Pm-3m Na3OCl(100)/R-3m RbLuS2(0001) stack by ML-r2SCAN+rVV10 with HSE06 band edges → ΔEv (film relative to the substrate) -1.72 eV
Fm-3m LiCl(100) on I-42d CuInS2(110) by ML-r2SCAN+rVV10 with HSE06 band edges → ΔEv (film relative to the substrate) -2.92 eV
R-3m KPrTe2(10-14) on R-3m Sb2Te2Se(0001) by ML-r2SCAN+rVV10 with HSE06 band edges (remark: 4f levels left out) → ΔEv (film relative to the substrate) 0.01 eV
Fdd2 gold(III) oxide (010)/Fd-3m silicon(111) stack by ML-r2SCAN+rVV10 with HSE06 band edges → ΔEv (film relative to the substrate) -1.02 eV
P-3m1 Ge2As2Te5(0001)/P-3m1 calcium magnesium nitride (0001) stack by ML-r2SCAN+rVV10 with HSE06 band edges → ΔEv (film relative to the substrate) -0.01 eV
Fm-3m thorium dioxide (111)/Ibam silicon diselenide (100) stack by ML-r2SCAN+rVV10 with HSE06 band edges → ΔEv (film relative to the substrate) -0.47 eV
Pm-3m Ca3SnO(110) on I-42m Cu2CdSiTe4(001) by ML-r2SCAN+rVV10 with HSE06 band edges → ΔEv (film relative to the substrate) 1.16 eV
Fm-3m potassium chloride (110)/Pm-3m cesium chloride (110) stack by ML-r2SCAN+rVV10 with HSE06 band edges → ΔEv (film relative to the substrate) -0.30 eV
I4/mmm Ba3In2O6(001)/Pnma sodium magnesium fluoride (001) stack, coincidence cell 3 by ML-r2SCAN+rVV10 with HSE06 band edges → ΔEv (film relative to the substrate) 4.12 eV
Fd-3m zinc gallate (100)/F-43m cadmium selenide (100) stack, coincidence cell 3 by ML-r2SCAN+rVV10 with HSE06 band edges → ΔEv (film relative to the substrate) -2.34 eV
Fm-3m lithium oxide (111)/Pnma cesium sulfide (101) stack by ML-r2SCAN+rVV10 with HSE06 band edges → ΔEv (film relative to the substrate) -1.09 eV
I-42d cadmium tin phosphide (110)/F-43m mercury sulfide (100) stack by ML-r2SCAN+rVV10 with HSE06 band edges → ΔEv (film relative to the substrate) 0.26 eV
R-3 Ba2BiSbO6(0001)/F-43m boron phosphide (110) stack by ML-r2SCAN+rVV10 with HSE06 band edges → ΔEv (film relative to the substrate) 0.94 eV
Fm-3m radium fluoride (111)/P-3m1 praseodymium(III) oxide (0001) stack, coincidence cell 2 by ML-r2SCAN+rVV10 with HSE06 band edges (remark: 4f levels left out) → ΔEv (film relative to the substrate) -2.89 eV
R-3c aluminum fluoride (0001)/Fd-3m germanium(100) stack by ML-r2SCAN+rVV10 with HSE06 band edges → ΔEv (film relative to the substrate) -7.13 eV
Fm-3m calcium selenide (100)/Fm-3m potassium telluride (111) stack by ML-r2SCAN+rVV10 with HSE06 band edges → ΔEv (film relative to the substrate) -0.15 eV